tetragonal TiNbN (P4/mmm, no. 123)
functional: ML-DFT-r2SCAN
predicted bandgap: 0.0 eV

Pr2InTe (Cmcm)
functional: ML-r2SCAN+rVV10
remark: without LO-TO splitting
highest-frequency Γ mode without LO–TO splitting: 171 cm⁻¹